monoclinic Hf9ZrTi2C12 (P2), (10-1) slab by ML-r2SCAN → electron work function 4.1 eV